Properties predicted by machine learning.

Compound  Space group  Case  Method  Result
Rb3LaBiSb  Pbcm, No. 57  temperature: 300  ML-DFT (r2SCAN)  isotope-pure κ_ph at T = 300 K, averaged over directions (BTE, r2SCAN) 0.4 W/(m·K)
Rb6PuO6  R-3, No. 148  -  ML-DFT (r2SCAN)  m_e* 23 m₀